Estimated by a model fitted to DFT

P42/mnm MgSb2O6(100) on I4/mmm Ca4P2O(001) | surrogate r²SCAN+rVV10 | work of separation 1.38 J/m²
hexagonal Be(0001) grown on orthorhombic ZrPtGe(001) | surrogate r²SCAN+rVV10 | work of separation 3.25 J/m²
Li3PO4(010) (lithiophosphate structure)–Ru(0001) interface | surrogate r²SCAN+rVV10 (remark: this method failed a lab check: a work of adhesion's change between two substrates) | work of separation 0.84 J/m²
fcc Al(111) grown on hexagonal AlB2(10-11) | surrogate r²SCAN+rVV10 | work of separation 1.83 J/m²
orthorhombic PtGe(011) grown on trigonal SiTe2(10-10) | surrogate r²SCAN+rVV10 | work of separation 0.79 J/m²
hexagonal NbAu2(10-11) grown on cubic PbSe(100) | surrogate r²SCAN+rVV10 (remark: this method failed a lab check: work of separation) | work of separation 1.45 J/m²
hexagonal ScB2(10-11) grown on bcc V(110) | surrogate r²SCAN+rVV10 | work of separation 4.26 J/m²
P-3m1 La2O2Se(0001) on Pm-3m BaZrO3(100) | surrogate r²SCAN+rVV10 | work of separation 1.27 J/m²
cubic LaPt2(110) grown on tetragonal Nb4O5(100) | surrogate r²SCAN+rVV10 | work of separation 2.97 J/m²
Pnma Ni2Si(001) on P3121 GeO2(10-11) | surrogate r²SCAN+rVV10 (remark: this method failed a lab check: work of separation) | work of separation 1.99 J/m²
TiSi2(010) [Fddd] grown on cubic ScSb(100) | surrogate r²SCAN+rVV10 | work of separation 1.54 J/m²
Cmcm HfGe2(001) on Fm-3m ThN(100) | surrogate r²SCAN+rVV10 | work of separation 1.97 J/m²
L12 VIr3(100) grown on cubic Ir(110) | surrogate r²SCAN+rVV10 | work of separation 6.31 J/m²
tetragonal SnO(001) grown on tetragonal LaOF(100) | surrogate r²SCAN+rVV10 | work of separation 0.38 J/m²
hexagonal Nb2AlC(0001) grown on antifluorite Be2C(111) | surrogate r²SCAN+rVV10 (remark: this method failed a lab check: work of separation) | work of separation 4.56 J/m²
P63/mmc Ti(0001) on Pm-3m LuMg(111) | surrogate r²SCAN+rVV10 | work of separation 2.82 J/m²